Estimates from a network trained on simulations (not calculations):

When InAu2Y in No. 225 is calculated with ML-r²SCAN, the volume-normalised absorption cross-section of a small spherical particle in water over 400–700 nm is 27.3 μm²/μm³.
When NiCu4Hf3Ba8 in No. 38 is calculated with ML-r²SCAN, the volume-normalised absorption cross-section of a small spherical particle in water over 400–700 nm is 27.1 μm²/μm³.